Surrogate-model predictions

- P6/mmm TiB2(10-12) on Fm-3m Pd(111): estimated r²SCAN+rVV10 work of separation W$_{sep}$ 4.43 J/m^2
- monoclinic Ga$_2$O$_3$(100) deposited on PtGeSe(100): estimated r²SCAN+rVV10 work of separation W$_{sep}$ 0.67 J/m^2